Estimates for ideal, clean interfaces

[estimated r2SCAN+rVV10] KErS2(0001) (R-3m)/Li2CeP2(0001) (P-3m1) interface: work of interfacial separation = 0.61 J/m²
[estimated r2SCAN+rVV10] Zr2Si(001) (I4/mcm)/Ba5Sb4(100) (Cmce) interface (remark: this method failed a lab check: work of separation): work of interfacial separation = 2 J/m²
[estimated r2SCAN+rVV10] P42/mnm TaO2(100) on P4/nmm PrOI(001) (remark: this method failed a lab check: work of separation): work of interfacial separation = 0.21 J/m²
[estimated r2SCAN+rVV10] R3m NiS(11-20) on Fm-3m TbAs(100): work of interfacial separation = 1.29 J/m²
[estimated r2SCAN+rVV10] Rh2S3(100) (Pbcn)/Ca4Al6O13(100) (I-43m) interface: work of interfacial separation = 0.78 J/m²
[estimated r2SCAN+rVV10] Fd-3m LaRh2(100) on F-43m GaAs(100) (remark: this method failed a lab check: work of separation): work of interfacial separation = 3.44 J/m²
[estimated r2SCAN+rVV10] CuAl2(101) (I4/mcm)/NaHoS2(10-14) (R-3m) interface (remark: this method failed a lab check: work of separation): work of interfacial separation = 0.92 J/m²
[estimated r2SCAN+rVV10] HfTe2(0001) (P-3m1)/ScPt(110) (Pm-3m) interface: work of interfacial separation = 1.14 J/m²